Estimates for ideal, clean interfaces

Formula & Functional & Remark & Work of separation [J/m^2] \\
\hline
Pm-3m VIr3(111) on Pm-3m LaZn(110) & ML-estimated r2SCAN+rVV10 & - & 3.58 \\
CaCd2Sb2(0001) deposited on cubic CdS(110) & ML-estimated r2SCAN+rVV10 & - & 0.63 \\
Ni3Ge(110) deposited on PtAl(110) & ML-estimated r2SCAN+rVV10 & - & 4.31 \\
P4/mbm V3B2(100) on Fdd2 PdF4(010) & ML-estimated r2SCAN+rVV10 & this method failed a lab check: work of separation & 6.89 \\